ML estimates for known or invented materials (not simulated directly)

interface between Rh(111) and BaWO<sub>4</sub>(101) by ML-r²SCAN+rVV10 with HSE06 band edges -> E<sub>c</sub> − E<sub>F</sub> at the interface 2.74 eV